Machine-learning estimates for real and hypothetical materials:

Q: What does ML-r2SCAN give for Sc3SnHg2Pd3O9F11 (P-1)?
A: The ionic dielectric constant is 8.2.

Task: estimate the ML-r2SCAN result for Mg2AgZn (P4/mmm).
Answer: position of the lowest plasmon resonance 10.1 eV